Estimated by a model fitted to DFT

tetragonal Hf₂Ge (112) on top of orthorhombic GeF₂ (101); surrogate r²SCAN+rVV10 (remark: this method failed a lab check: work of separation); interfacial work of separation: 3 J m-2
A15 Nb₃Au (110) on top of cubic perovskite SrMnO₃ (110); surrogate r²SCAN+rVV10 (remark: this method failed a lab check: work of separation); interfacial work of separation: 3.9 J m-2